Machine-learned estimates follow: all values approximate what the named method would give, and none is a calculation or measurement. Some random noise has been added.

Using ML-estimated HSE, we find that the binding energy for neutral pair from neutral constituents (energy cost of separating the pair) for the scandium-cobalt pair (Sc_i–Co_Y) in C-type Y2O3 is about 4.36 eV.
Result for the palladium–hydrogen complex (Pd<sub>Si</sub>–H<sub>C</sub>) in zinc-blende CSi, ML-estimated HSE level, E<sub>b</sub> (neutral defects, positive if bound): about 3.10 eV.
The entry for a W–In defect pair (W$_{\mathrm{Al}}$–In$_{\mathrm{Al}}$) in aluminum arsenide records the ML-estimated HSE binding energy (neutral pair from neutral constituents, energy cost of separating the pair) as 0.60 eV.
The ML-estimated HSE functional places the association energy (positive means attraction) for neutral pair from neutral constituents for a substitutional Ru impurity at the Si site paired with a vacancy on the Si sublattice in 3C-SiC (F-43m, cubic) at about 1.52 eV.
For the Eb for neutral pair from neutral constituents (positive means attraction) for Ti on Cd's site next to interstitial Nb in zinc-blende CdTe (F-43m), the ML-estimated HSE value is 1.9 eV.
The value we adopt for the ML-estimated HSE Eb (energy cost of separating the pair) for neutral pair from neutral constituents of the (C_Sn–Ru_Sn) defect complex in cassiterite (SnO2) is about 0.7 eV.
ML-estimated HSE puts the binding energy (positive if they attract) (between neutral defects) for an O dopant on an As site next to a Co interstitial (O_As–Co_i) in CuAu-I ordered InGaAs2 (ordered alloy) at about 0.8 eV.
The ML-estimated HSE result for the complex binding energy for neutral defects (isolated defects minus complex) of the (Mnᵢ + Oᵢ) complex in cuprite Cu₂O is 2.77 eV.
The ML-estimated HSE binding energy (positive if they attract) (between neutral defects) for a C–C defect pair (C_As–C_i) in zinc-blende GaAs is about 2.80 eV.
In the ML-estimated HSE description of the Pt–Ni complex (Pt_N–Ni_i) in disilicon dinitride oxide (Cmc21), the complex binding energy (energy released on pairing) for neutral defects is 3.6 eV.
If ML-estimated HSE is used for C on Te's site next to Nb on Zn's site in ZnTe (F-43m), the resulting pair binding energy (positive = bound) for neutral pair from neutral constituents is 3.3 eV.
The ML-estimated HSE binding energy Eb for neutral pair from neutral constituents (isolated defects minus complex) for the (Zn(Al)–Co(i)) defect complex in zinc-blende AlAs is about 1.7 eV.
